README: all listed values are machine-learned estimates of what the stated method would give and should not be cited as calculations or measurements. Some random noise has been added.

Property: segregation energy (best interface site versus semiconductor bulk, negative values favour pile-up); system: the Nb/SiGe(110) heterointerface hosting the zinc interstitial (remark: an idealized interface); estimated r²SCAN value: -2.76 eV.
Within the estimated r²SCAN approximation, the segregation energy (energy change on moving the dopant from inside the semiconductor to its most stable interface site) for a single iron interstitial located at the Si(111)/Mo3Ge boundary (remark: an idealized interface) takes the value -2.6 eV.
Note on tellurium occupying one Si site in the interfacial region of NiSi/SiGe(110) (remark: an idealized interface): bulk-to-interface transfer energy (dopant energy at the best interface site minus that in the semiconductor) with estimated r²SCAN is -1.7 eV.
In the estimated HSE description of a cluster of one S and two In substituted next to a vacancy in diamond-cubic Ge (Fd-3m, no. 227), the cluster binding energy (isolated neutral vacancy and dopants minus the neutral cluster) is 4.1 eV.
For a substitutional arsenic atom in the interfacial region of Ca (fcc)/SiGe(110) (remark: an idealized interface), we find the estimated r²SCAN segregation energy (energy change on moving the dopant from inside the semiconductor to its most stable interface site) to be -1.3 eV.
We consider Mo(110) bonded to fluorite-type CaF2(111) with carbon at 1/3 monolayer coverage in between (remark: not checked against measurements), for which the estimated r²SCAN work of adhesion (energy per area to part the interface into relaxed surfaces, leaving the impurity where the energy is lower) is about 0.38 J/m^2.
Entry for rock salt-type LiF(110) coated with Nb(110), with hydrogen at an areal density of 7.5 nm^-2 at the boundary (remark: not checked against measurements): estimated r²SCAN work of separation = about 0.5 J/m^2.
Next is Ru(0001) on BaO-terminated cubic perovskite-type BaZrO3(001) with nitrogen at 0.59 monolayer coverage where the two meet (remark: this method failed a lab check: a work of adhesion's change between two substrates), where estimated r2SCAN+rVV10 puts the film-substrate work of separation (including relaxation, with the impurity remaining on the surface where it is more stable) at 0.9 J/m^2.
At the estimated r²SCAN level, the segregation energy (energy change on moving the dopant from inside the semiconductor to its most stable interface site) for a single copper interstitial at the boundary between Si(111) and a film of Zr5Si3 (remark: an idealized interface) is -1.8 eV.
Note that the estimated HSE E_bind (> 0 is attractive) for neutral defects for F on Te's site next to interstitial Sc in zinc-blende CdTe (F-43m) is 1.8 eV.
The short answer is that the estimated HSE pairing energy (> 0 is attractive) for neutral pair from neutral constituents for Si at the Ga position paired with Ta at an interstitial site in zincblende gallium phosphide (F-43m) is about 0.00 eV.
The entry for V(110) on orthorhombic perovskite-type LaInO3(100) with 4.3 atoms of hydrogen per square nanometre between them (remark: this method failed a lab check: a work of adhesion's change between two substrates) records the estimated r2SCAN+rVV10 relaxed interfacial work of separation as 3.10 J/m^2.
The estimated r2SCAN+rVV10 data give the relaxed separation energy per unit area for Ag(001) on olivine-type BeAl2O4(100) with sulfur at 3.1 atoms per nm² where the two meet (remark: this method failed a lab check: a work of adhesion's change between two substrates) as about 1.5 J/m^2.
With the estimated r²SCAN functional, the impurity-modified work of separation for the Ni(001)-on-SiC(110) (zinc blende type) interface carrying 12.1 fluorine atoms per square nanometre (remark: not checked against measurements) works out to 0.2 J/m^2.
Estimated HSE puts the trapping energy (energy released when the neutral cluster binds one more neutral interstitial) for a vacancy decorated with four Mg on adjacent substitutional sites in diamond cubic Si (Fd-3m) after capturing one vanadium atom in an interstitial position at 2.44 eV.
For the C_i defect at the buried interface of LaCu2-covered Si(001) (remark: an idealized interface), the segregation energy (best interface site versus semiconductor bulk, negative values favour pile-up) expected from estimated r²SCAN is -3.4 eV.
We consider substitutional sulfur on the Si site at the interface that SiGe(110) forms with Ir (fcc) (remark: an idealized interface), for which the estimated r²SCAN energy of segregation (dopant at the optimal interface site minus dopant in the semiconductor) is -2.1 eV.
In the case of interstitial Cl complexed with a substitutional Re atom in diamond cubic silicon (Fd-3m), the binding energy (positive if they attract) (between neutral defects) from estimated HSE is about 1.9 eV.
